Properties predicted by machine learning for materials that may not exist (not simulated directly).

the NaxAg1−xSbO3 (x = 0.5)/PbTiO3 interface on GdScO3(001) was studied in an ML model of a dielectric-dependent hybrid with spin–orbit coupling (remark: this method failed a lab check), where its band offset CBM(second layer) − CBM(first layer) equals 1.52 eV.
Within an ML model of a dielectric-dependent hybrid with spin–orbit coupling, Sr0.5Pb0.5Zr0.25Ti0.75O3/KTa0.5Nb0.5O3 on KTaO3(001) (remark: this method failed a lab check) is found to have a band offset CBM(second layer) − CBM(first layer) of -0.33 eV.
K0.5Ag0.5NbO3/BiInO3 on AgSbO3(001) was studied in an ML model of a dielectric-dependent hybrid with spin–orbit coupling (remark: this method failed a lab check), where its band offset CBM(second layer) − CBM(first layer) equals 1.39 eV.
the β-AlxIn1−xGaO3 (x = 0.5)/β-(AlxIn1−x)2O3 (x = 0.75) interface on β-Ga2O3(010) was studied in an ML model of a dielectric-dependent hybrid with spin–orbit coupling (remark: this method failed a lab check), where its band offset CBM(second layer) − CBM(first layer) equals 0.94 eV.
Ba0.5Pb0.5SnO3/YLuO3 on Ba0.5Pb0.5Hf0.25Sn0.75O3(001) was studied in an ML model of a dielectric-dependent hybrid with spin–orbit coupling (remark: this method failed a lab check), where its band offset CBM(second layer) − CBM(first layer) equals 3.73 eV.
the BaTiO3/LaScO3 interface on NdScO3(001) was studied in an ML model of a dielectric-dependent hybrid with spin–orbit coupling (remark: this method failed a lab check), where its band offset CBM(second layer) − CBM(first layer) equals 2.75 eV.
Within an ML model of a dielectric-dependent hybrid with spin–orbit coupling, the SrxPb1−xHfO3 (x = 0.5)/AgTaO3 interface on SrHfO3(001) (remark: this method failed a lab check) is found to have a band offset CBM(second layer) − CBM(first layer) of -1.29 eV.
Within an ML model of a dielectric-dependent hybrid with spin–orbit coupling, the β-(InxGa1−x)2O3 (x = 0.125)/β-AlGaO3 interface on β-Al1.5In0.5O3(010) (remark: this method failed a lab check) is found to have a band offset CBM(second layer) − CBM(first layer) of 1.35 eV.
Within an ML model of a dielectric-dependent hybrid with spin–orbit coupling, Sr0.5Ca0.5TiO3/YAlO3 on LaAlO3(001) (remark: this method failed a lab check) is found to have a band offset CBM(second layer) − CBM(first layer) of 3.15 eV.
Within an ML model of a dielectric-dependent hybrid with spin–orbit coupling, the SrxPb1−xTiO3 (x = 0.5)/LaxY1−xScO3 (x = 0.5) interface on SrZr0.75Sn0.25O3(001) (remark: this method failed a lab check) is found to have a band offset CBM(second layer) − CBM(first layer) of 2.65 eV.
BiAl0.75Sc0.25O3/SrGeO3 on BiScO3(001) was studied in an ML model of a dielectric-dependent hybrid with spin–orbit coupling (remark: this method failed a lab check), where its band offset CBM(second layer) − CBM(first layer) equals -1.52 eV.
the NaNbO3/KTaO3 interface on Ba0.5Sr0.5Hf0.25Sn0.75O3(001) was studied in an ML model of a dielectric-dependent hybrid with spin–orbit coupling (remark: this method failed a lab check), where its band offset CBM(second layer) − CBM(first layer) equals 0.42 eV.